Surrogate-model predictions

Fm-3m Pd(111) on P-3m1 MgAl2C2(10-11)
functional: estimated r²SCAN+rVV10
remark: this method failed a lab check: work of separation
work of separation W_sep: 2.7 J/m2

La4Ti3O12(01-12) with a NiB(010) overlayer
functional: estimated r²SCAN+rVV10
remark: this method failed a lab check: work of separation
work of separation W_sep: 0.9 J/m2